Formula & Space group & System & Theory & Remark & Result \\
\hline
MgCrIrS4 & Imma & - & ML-r²SCAN & - & heat of formation -1.0 eV atom⁻¹ \\
Be1 Mg3 S4 & Pmn21, orthorhombic & - & ML-DD-r2SCANH & - & predicted band gap 5.9 eV \\
In8 Sn3 Sr3 & Immm, orthorhombic & - & ML-r2SCAN+rVV10 & - & bulk modulus B0 43 GPa \\
As4 Be7 Ge8 Mg1 P12 & P1, triclinic & Mg-on-As antisite defect & ML-DD-RSH-CAM & further charges may be stable & (+1/0) thermodynamic transition level above the valence band edge 0.5 eV \\